At the ML-r2SCAN+rVV10 level, amorphous Nb0.62Zr0.24Hf0.09Si0.05OxNy (N/(N+O) = 0.46) (remark: a learned potential made the glass) shows a tensile modulus of 139 GPa.
At the ML-r2SCAN+rVV10 level, amorphous Ca0.5Si0.47B0.03OxNy (N/(N+O) = 0.44) (remark: a learned potential made the glass) shows a tensile modulus of 98 GPa.
According to ML-r²SCAN, amorphous B27Mo73 (remark: a learned potential made the glass; the modulus is about 15% above a fully relaxed glass's) has a tensile modulus of 230 GPa.
According to ML-r2SCAN+rVV10, amorphous In32Sb60Te8 (remark: a learned potential made the glass) has a tensile modulus of 37.1 GPa.
According to ML-r2SCAN+rVV10, amorphous La0.62Zr0.19Al0.16Ti0.03O1.61 (remark: a learned potential made the glass) has a tensile modulus of 93 GPa.
According to ML-r2SCAN+rVV10, amorphous Si0.55Hf0.24Zr0.21O2 (remark: a learned potential made the glass) has a tensile modulus of 84 GPa.
At the ML-r²SCAN level, amorphous Ca55Mo9Ti25W11 (remark: a learned potential made the glass; the modulus is about 15% above a fully relaxed glass's) shows a tensile modulus of 26.7 GPa.
According to ML-r2SCAN+rVV10, amorphous Si0.65Hf0.31Ba0.04O1.96 (remark: a learned potential made the glass) has a tensile modulus of 74 GPa.
At the ML-r2SCAN+rVV10 level, amorphous B55Mg45 oxide (remark: a learned potential made the glass) shows a tensile modulus of 82 GPa.
At the ML-r2SCAN+rVV10 level, amorphous Ta0.7Si0.19Ti0.11O2.35 (remark: a learned potential made the glass) shows a tensile modulus of 87 GPa.
At the ML-r²SCAN level, amorphous B21Co73W6 (remark: a learned potential made the glass; the modulus is about 15% above a fully relaxed glass's) shows a tensile modulus of 190 GPa.
At the ML-r2SCAN+rVV10 level, amorphous S53Ti25Te16Nb6 oxide (remark: a learned potential made the glass) shows a tensile modulus of 56 GPa.
According to ML-r2SCAN+rVV10, amorphous Ga27In5Te68 (remark: a learned potential made the glass) has a tensile modulus of 25.2 GPa.
According to ML-r2SCAN+rVV10, amorphous As11Ge7Sb34Se48 (remark: a learned potential made the glass) has a tensile modulus of 20.1 GPa.
At the ML-r2SCAN+rVV10 level, amorphous Te56Ge44 (remark: a learned potential made the glass) shows a tensile modulus of 27.0 GPa.
At the ML-r2SCAN+rVV10 level, amorphous In25P15Te60 (remark: a learned potential made the glass) shows a tensile modulus of 24.1 GPa.